Values estimated by a neural network for possibly hypothetical materials (not calculations).

Sc-Ga-Pt-Au compound Sc6GaPt2Au3 [P1, #1]; ML-r²SCAN; shear modulus G 37 GPa
Ga5CdSi [P4/mmm]; ML-r²SCAN; electron-phonon resistivity at 300 K 12 uOhm cm
RbCdAlTe3 [C2221], (100) surface; ML-r2SCAN+rVV10; specific surface energy 0.3 J/m^2
indium oxide (In2O3) [R-3c, #167], Cl substitutional on O; ML-DD-RSH-CAM (remark: further charges may be stable); (+1/0) charge transition level above the VBM 3.6 eV
Pt-In-Ag compound PtInAg3 [P4/nbm, #125]; ML-r²SCAN; formation energy from the elements -0.1 eV per atom
Ca-Ag-Ga compound Ca4AgGa [P4/mmm, #123]; ML-r²SCAN; shear modulus G 17 GPa
amorphous Si76Ca24 oxynitride with 40% N; ML-r2SCAN with HSE06's shift (remark: a learned potential made the glass; this method failed a lab check); estimated Tauc optical gap 5.3 eV
scandium silver nitride (Sc3AgN) [Pm-3m, #221], (210) facet; ML-r²SCAN; specific surface energy 1.7 J/m^2
amorphous S65Sc22Al9Ta4 oxide; an ML model of a learned potential; specific mass 3.1 g/cm³
amorphous Ge42Te44Se14; ML-r2SCAN+rVV10 (remark: a learned potential made the glass); Young's modulus E 25 GPa
bismuth tantalum oxide (BiTaO4) [P2/c, #13], Ta self-interstitial, at the defect's most favorable μ limit; ML-r2SCAN with HSE06 band edges (remark: further charges may be stable); formation energy (EF = Eg/2) 2.4 eV
CaZrO3(100) on Si3Ge(112) [diamond structure (110)]; ML-r2SCAN+rVV10 (remark: this method failed a lab check); work of interfacial separation 1.8 J/m^2
amorphous SnO2/ZnO-doped In2O3 (15.8 mol% SnO2 and 8.8 mol% ZnO); ML-r2SCAN+rVV10 (remark: a learned potential made the glass); formation energy -1.8 eV per atom
CdZn3Se4 [P-43m], Tb on Cd's site; ML-r2SCAN with HSE06 band edges (remark: further charges may be stable; 4f levels left out); (+1/0) charge transition level above the VBM 2.1 eV
InAlSb (In fraction 0.875)/GaSb heterojunction, pseudomorphic on GaSb(001); ML-HSE06 with spin–orbit coupling (remark: this method failed a lab check); electron barrier from In0.875Al0.125Sb into GaSb 0.0 eV
Li2Hg2Zn15 [R-3m], (0001) surface; an ML model of the study of adsorption in HSE06+D4 (starting from r2SCAN's structures); E_ads of COOH (HSE06+D4) -0.9 eV